{"formula": "LaSn₃ (110) [Pm3̄m]/In₆S₇ (001) [P2₁/m]", "xc": "ML-r²SCAN+rVV10 with HSE06 band edges", "remark": "this method failed a lab check", "Schottky barrier Φn [eV]": 0.0}
{"formula": "NbGe₂ (101̄0) [P6₂22]/HfO₂ (110) [Fm3̄m], fit 3", "xc": "ML-r²SCAN+rVV10 with HSE06 band edges", "remark": "this method failed a lab check", "Schottky barrier Φn [eV]": 1.6}
{"formula": "CoGe (100) [C2/m]/Y₆WO₁₂ (112̄0) [R3̄]", "xc": "ML-r²SCAN+rVV10 with HSE06 band edges", "remark": "this method failed a lab check", "Schottky barrier Φn [eV]": 1.6}
{"formula": "LuMg (110) [Pm3̄m]/Bi₂O₂Se (112) [I4/mmm]", "xc": "ML-r²SCAN+rVV10 with HSE06 band edges", "remark": "this method failed a lab check", "Schottky barrier Φn [eV]": -0.7}
{"formula": "I4/mmm La2BiO2(103) on Fm-3m Rb2Te(110)", "xc": "ML-r²SCAN+rVV10 with HSE06 band edges", "remark": "this method failed a lab check", "Schottky barrier Φn [eV]": 0.7}
{"formula": "CuAl (112̄) [C2/m]/AlF₃ (101̄4) [R3̄c]", "xc": "ML-r²SCAN+rVV10 with HSE06 band edges", "remark": "this method failed a lab check", "Schottky barrier Φn [eV]": 3.1}
{"formula": "Ni₃P (110) [I4̄]/ZrO₂ (111̄) [P2₁/c]", "xc": "ML-r²SCAN+rVV10 with HSE06 band edges", "remark": "this method failed a lab check", "Schottky barrier Φn [eV]": 1.6}
{"formula": "TaIr₃ (100) [Pm3̄m]/AlAs (100) [F4̄3m], fit 2", "xc": "ML-r²SCAN+rVV10 with HSE06 band edges", "remark": "this method failed a lab check", "Schottky barrier Φn [eV]": 1.3}
{"formula": "V₃S (110) [I4̄2m]/Ca₃PN (110) [Pm3̄m]", "xc": "ML-r²SCAN+rVV10 with HSE06 band edges", "remark": "this method failed a lab check", "Schottky barrier Φn [eV]": 0.8}
{"formula": "Mo₅Si₃ (110) [I4/mcm]/AgInTe₂ (110) [I4̄2d], fit 3", "xc": "ML-r²SCAN+rVV10 with HSE06 band edges", "remark": "this method failed a lab check", "Schottky barrier Φn [eV]": 0.0}
{"formula": "V₃S (101) [I4̄2m]/GeSe (100) [Pnma]", "xc": "ML-r²SCAN+rVV10 with HSE06 band edges", "remark": "this method failed a lab check", "Schottky barrier Φn [eV]": 0.4}
{"formula": "BaPd (010) [Cmcm]/BaTiO₃ (112̄0) [R3m]", "xc": "ML-r²SCAN+rVV10 with HSE06 band edges", "remark": "this method failed a lab check", "Schottky barrier Φn [eV]": 0.1}
{"formula": "MoSi₂ (001) [I4/mmm]/LiH (100) [Fm3̄m]", "xc": "ML-r²SCAN+rVV10 with HSE06 band edges", "remark": "this method failed a lab check", "Schottky barrier Φn [eV]": 1.7}
{"formula": "I41/amd YSi2(103) on Pbam Pb3O4(110)", "xc": "ML-r²SCAN+rVV10 with HSE06 band edges", "remark": "this method failed a lab check", "Schottky barrier Φn [eV]": 0.2}
{"formula": "LuIr₂ (100) [Fd3̄m]/SiO₂ (100) [P4₂/mnm]", "xc": "ML-r²SCAN+rVV10 with HSE06 band edges", "remark": "this method failed a lab check", "Schottky barrier Φn [eV]": 3.0}
{"formula": "LiTl (110) [Pm3̄m]/GeS (110) [Fm3̄m]", "xc": "ML-r²SCAN+rVV10 with HSE06 band edges", "remark": "this method failed a lab check", "Schottky barrier Φn [eV]": 0.4}
{"formula": "Ni₂In₃ (0001) [P3̄m1]/BaSiF₆ (101̄0) [R3̄m]", "xc": "ML-r²SCAN+rVV10 with HSE06 band edges", "remark": "this method failed a lab check", "Schottky barrier Φn [eV]": 3.6}
{"formula": "Pd (100) [Fm3̄m]/RbHoSe₂ (101̄4) [R3̄m], fit 2", "xc": "ML-r²SCAN+rVV10 with HSE06 band edges", "remark": "this method failed a lab check; 4f levels left out", "Schottky barrier Φn [eV]": 1.1}
{"formula": "Fm-3m TaC(100) on R-3c Al2O3(11-23)", "xc": "ML-r²SCAN+rVV10 with HSE06 band edges", "remark": "this method failed a lab check", "Schottky barrier Φn [eV]": 4.0}
{"formula": "Ni₃Se₂ (011̄2) [R32]/As₂Te₃ (100) [C2/m]", "xc": "ML-r²SCAN+rVV10 with HSE06 band edges", "remark": "this method failed a lab check", "Schottky barrier Φn [eV]": 0.3}
{"formula": "Cr₂AlC (0001) [P6₃/mmc]/SiC (100) [F4̄3m]", "xc": "ML-r²SCAN+rVV10 with HSE06 band edges", "remark": "this method failed a lab check", "Schottky barrier Φn [eV]": 0.5}
{"formula": "Pm-3m SrMg(100) on P-4m2 AlGaAs2(100) [zincblende (110)]", "xc": "ML-r²SCAN+rVV10 with HSE06 band edges", "remark": "this method failed a lab check", "Schottky barrier Φn [eV]": 0.9}
{"formula": "NbP (101) [I4₁md]/Li₃P (0001) [P6₃/mmc]", "xc": "ML-r²SCAN+rVV10 with HSE06 band edges", "remark": "this method failed a lab check", "Schottky barrier Φn [eV]": 0.1}
{"formula": "LuMg (100) [Pm3̄m]/SiC₂N₄ (100) [Pn3̄m]", "xc": "ML-r²SCAN+rVV10 with HSE06 band edges", "remark": "this method failed a lab check", "Schottky barrier Φn [eV]": 2.0}